Estimates for ideal, clean interfaces

- P-3m1 ZrTe2(0001) on P4mm PbTiO3(100): ML-predicted r²SCAN+rVV10 (remark: this method failed a lab check: work of separation) work of separation 0.35 J/m²
- I41/a CaMoO4(101) on P-3m1 SrMg2N2(0001): ML-predicted r²SCAN+rVV10 work of separation 1.04 J/m²
- Pm-3m Ca3SnO(110) on F-43m CdTe(110): ML-predicted r²SCAN+rVV10 work of separation 1.42 J/m²
- P-3m1 TiSe2(0001) on Fd-3m YIr2(111): ML-predicted r²SCAN+rVV10 work of separation 2.12 J/m²
- Pnma SrRuO3(010) on P-4m2 Si3Ge(210) [diamond structure (310)]: ML-predicted r²SCAN+rVV10 (remark: this method failed a lab check: work of separation) work of separation 2.59 J/m²
- Cmce Ga(111) on Fm-3m KI(110): ML-predicted r²SCAN+rVV10 (remark: this method failed a lab check: work of separation) work of separation 0.38 J/m²
- Pnma SrRuO3(010) on Fm-3m SrO(100): ML-predicted r²SCAN+rVV10 (remark: this method failed a lab check: work of separation) work of separation 1.38 J/m²
- Fm-3m ScB12(110) on Cmcm HfSi2(001): ML-predicted r²SCAN+rVV10 work of separation 3.04 J/m²
- Pm-3m NdZn(110) on C2/c Pd5B2(100): ML-predicted r²SCAN+rVV10 work of separation 3.11 J/m²
- Pmmn Ag3Sn(001) on Pnma Ni2Si(001): ML-predicted r²SCAN+rVV10 work of separation 2.59 J/m²
- Fm-3m Au(110) on P6/mmm TiB2(0001): ML-predicted r²SCAN+rVV10 work of separation 4.4 J/m²
- I41/a BaMoO4(001) on Fm-3m MgS(100): ML-predicted r²SCAN+rVV10 work of separation 0.63 J/m²